# ML estimates for known or invented materials (not first-principles results)

When N on B's site in BAs3N [P1] is calculated with ML-hybrid DFT (HSE06) (remark: further charges may be stable), the (+1/0) level relative to the valence band maximum is 0.15 eV.

When O vacancy in Sr4Hf3O10 [I4/mmm] is calculated with ML-r2SCAN with HSE06 band edges (remark: further charges may be stable), the (+1/0) level relative to the valence band maximum is 4.35 eV.

We ran ML-hybrid DFT (HSE06) on a native K interstitial in CsKNaBi [P-3m1] (remark: further charges may be stable) and found that its (+1/0) level relative to the valence band maximum is 0.65 eV.

We ran ML-hybrid DFT (HSE06) on a Eu atom occupying an Al lattice site in Al4TiO8 [C2/m] (remark: further charges may be stable) and found that its (+1/0) level relative to the valence band maximum is 1.10 eV.

We ran ML-r2SCAN with HSE06 band edges on interstitial Hf in HfW2O8 [C2/c] (remark: further charges may be stable) and found that its (+1/0) level relative to the valence band maximum is 4.10 eV.

When a F atom occupying a S lattice site in HfSn15S32 [R-3m] is calculated with ML-r2SCAN with HSE06 band edges (remark: further charges may be stable), the (+1/0) level relative to the valence band maximum is 1.79 eV.

We ran ML-r2SCAN with HSE06 band edges on a Si atom occupying a Cu lattice site in NdCuS2 [P21/c] (remark: further charges may be stable; 4f levels left out) and found that its (+1/0) level relative to the valence band maximum is 1.79 eV.

When a P atom occupying a S lattice site in Cs2Ni3S4 [P63/mmc] is calculated with ML-r2SCAN+rVV10 with HSE06 band edges (remark: further charges may be stable), the (+1/0) level relative to the valence band maximum is 0.57 eV.